Estimated by a model fitted to DFT

Fd-3m Pd13Te3(100) on P4/mmm FePt(001) / ML-estimated r2SCAN+rVV10 / work of separation: 3.87 J/m²
P6/mmm AlB$_2$ (10$\bar{1}$1) on Fm$\bar{3}$m InTe (111) / ML-estimated r2SCAN+rVV10 / work of separation: 0.97 J/m²